# ML estimates for possibly hypothetical materials

Crystal  Space group  System  Functional  Remark  Result
rhombohedral P$_{2}$Si$_{2}$Se  R-3m  (0001) facet  ML-r2SCAN+rVV10  -  ionisation energy 5.4 eV
P6$_{3}$/m Si$_{3}$N$_{4}$(10-10) contacted by P6$_{3}$/mmc MnAs(10-10)  -  -  ML-r2SCAN+rVV10 with HSE06 band edges  this method failed a lab check  n-type Schottky barrier height 3.8 eV
trigonal Ca$_{2}$SrGa$_{7}$  P31m  (10-11) facet  ML-DFT-r2SCAN  -  workfunction 3.4 eV
Ag2CdSiSeO3  Cm  (010) surface  ML-DFT-r2SCAN  -  r2SCAN E$_{ad}$(OH) 0.7 eV
a-ZrO$_{2}$ covered by AgBa  -  -  ML-DFT-r2SCAN  a learned potential made the glass; this method failed a lab check  effective work function 3.5 eV
monoclinic Tl$_{2}$SrHfO$_{4}$  C2/c  -  ML-r2SCAN and r2SCAN+rVV10  -  static k value 19
PdSn on AlGaAs2(110)  -  -  ML-r2SCAN with HSE06 band edges  this method failed a lab check  n-type Schottky barrier height 1.0 eV
glassy LaSiAlBO$_{x}$ (La:Si:Al:B = 66:22:7:5)  -  -  ML-r2SCAN with HSE06's shift  a learned potential made the glass; this method failed a lab check  predicted E$_{Tauc}$ 5.6 eV
a-Al$_{2}$O$_{3}$ covered by crystalline MoZrC$_{2}$  -  -  ML-DFT-r2SCAN  a learned potential made the glass  ideal work of separation with unrelaxed surfaces 1.3 J/m2
BaSi4O9  P-6c2  C on O's site, in the growth that favours it most  ML-r2SCAN with HSE06 band edges  further charges may be stable  E$_{form}$ (E$_{F}$ at midgap) 4.2 eV
FrAlS2  P-4m2  -  ML-DD-RSH-CAM  -  predicted band gap 4.6 eV
tetragonal Ca$_{2}$Ta$_{2}$Ag$_{2}$PN$_{7}$  I-42d  -  ML-DFT-r2SCAN  -  rigidity modulus 47 GPa